{"formula": "rhombohedral PdCoO2(01-15)/hexagonal ZnS(0001)A [4H polytype] junction, lattice match 2", "xc": "ML-r²SCAN+rVV10", "remark": "this method failed a lab check", "work of separation [J/m²]": 1.68}
{"formula": "orthorhombic SrNbO3(010)/tetragonal Cu2ZnSnSe4(100) junction", "xc": "ML-r²SCAN+rVV10", "remark": "this method failed a lab check", "work of separation [J/m²]": 1.32}
{"formula": "orthorhombic PdSe2(001)/cubic Si(100) junction, lattice match 3", "xc": "ML-r²SCAN+rVV10", "remark": "this method failed a lab check", "work of separation [J/m²]": 1.27}
{"formula": "hexagonal Hf5Ge3(10-10)/tetragonal Si3Ge(210) [diamond structure (310)] junction", "xc": "ML-r²SCAN+rVV10", "remark": "this method failed a lab check", "work of separation [J/m²]": 3.24}